Learned estimates of DFT results for materials that may not exist (not calculations):

Calculations on HfMg$_3$Ni$_2$Ge$_2$W (space group Cmce, #64) with ML-DFT (r2SCAN) yield an atomisation energy per atom including spin-orbit effects of 4.2 eV atom⁻¹.
Calculations on VMn$_2$Si$_6$ (space group C222, #21) with ML-DFT (r2SCAN) yield a κ$_{min}$ of 2.2 W/m·K.
Calculations on Ba$_2$La$_2$Se$_5$ (space group Pna2$_1$, #33) with ML-DFT (r2SCAN) yield an E$_g$ (r2SCAN, no SOC) of 2.0 eV.
Calculations on ScPt2B (space group P6222) with ML-DFT (r2SCAN) yield a lowest plasmon energy ħω_pl of 14 eV.